Machine-learning estimates, not calculations

compound  theory  remark  work of separation [J/m²]
PrB$_6$ (111) (Pm-3m) on LaInO$_3$ (110) (Pnma)  ML-estimated r2SCAN+rVV10  this method failed a lab check: work of separation  1.7
Cu$_2$SiS$_3$ (010) (Cc) on In$_4$Sn$_3$O$_{12}$ (001) (P-1)  ML-estimated r2SCAN+rVV10  -  1.6
Mo$_3$Ge (110) (Pm-3n) on V$_2$C (110) (Pbcn)  ML-estimated r2SCAN+rVV10  -  6.4
Ni$_3$B (001) (Pnma) on Sr$_2$NBr (0001) (R-3m)  ML-estimated r2SCAN+rVV10  this method failed a lab check: work of separation  0.7
Ti$_3$AlC (110) (Pm-3m) on ThNi$_2$ (10-10) (P6/mmm)  ML-estimated r2SCAN+rVV10  -  5.4
Pnma Ru2Si(010) on Fm-3m SrF2(110)  ML-estimated r2SCAN+rVV10  this method failed a lab check: work of separation  0.6
Ni$_3$N (10-11) (P6$_3$22) on Zn (0001) (P6$_3$/mmc)  ML-estimated r2SCAN+rVV10  -  3.6
Pnnm InS(100) on Fm-3m RaF2(111)  ML-estimated r2SCAN+rVV10  -  0.9
Ni$_3$B (010) (Pnma) on CoAl (110) (Pm-3m)  ML-estimated r2SCAN+rVV10  -  4.5
TiC (100) (Fm-3m) on Mg (10-10) (P6$_3$/mmc)  ML-estimated r2SCAN+rVV10  -  1.9
Hf (0001)/TiO2-terminated BaTiO$_3$ (001)  ML-estimated r2SCAN+rVV10  this method failed a lab check: a work of adhesion's change between two substrates  3.3
TiB (001) (Pnma) on RuB$_2$ (100) (Pmmn)  ML-estimated r2SCAN+rVV10  -  4.4
LiTl (100) (Pm-3m) on Hf$_3$Ge (100) (P4$_2$/n)  ML-estimated r2SCAN+rVV10  -  2.2
AlP (110) (F-43m) on Li$_3$N (10-10) (P6/mmm)  ML-estimated r2SCAN+rVV10  -  1.6
Pm-3m CoGa(110) on Im-3m K(110)  ML-estimated r2SCAN+rVV10  -  1.1
Ru$_7$B$_3$ (10-10) (P6$_3$mc) on Fe (110) (Im-3m)  ML-estimated r2SCAN+rVV10  -  4.7
FeAl$_3$Si$_2$ (110) (Pbcn) on CuAu (101) (P4/mmm)  ML-estimated r2SCAN+rVV10  -  2.6
Cr (110)/B-terminated Ta$_2$B (001)  ML-estimated r2SCAN+rVV10  this method has passed no lab check, and failed one on pairs that react  4.8
V$_6$C$_5$ (0001) (P3$_1$12) on TiRu (111) (Pm-3m)  ML-estimated r2SCAN+rVV10  -  5.1
Ca (001)/LaScO$_3$ (010)  ML-estimated r2SCAN+rVV10  this method failed a lab check: a work of adhesion's change between two substrates  1.7
Pm-3m BaMoO3(100) on Immm Rb2PtS2(001)  ML-estimated r2SCAN+rVV10  this method failed a lab check: work of separation  0.5
TaAs$_2$ (10-1) (C2/m) on NbSe$_2$ (0001) (P6$_3$/mmc)  ML-estimated r2SCAN+rVV10  -  0.5
Hf$_5$Te$_4$ (110) (I4/m) on Ag$_2$F (10-10) (P-3m1)  ML-estimated r2SCAN+rVV10  -  1.6
LiTl (110) (Pm-3m) on Ca$_2$Ge (001) (Pnma)  ML-estimated r2SCAN+rVV10  this method failed a lab check: work of separation  0.9